Answer: the room-temperature ML-estimated mean atomic volume of Y0.84Gd0.16Fe2H4.2 is 8.55 Å³.